Surrogate-model predictions

[ML-predicted HSE06] wurtzite AlN, magnesium replacing an aluminum atom next to a tungsten atom occupying an aluminum site: binding energy (positive if they attract) (between neutral defects) = 3.84 eV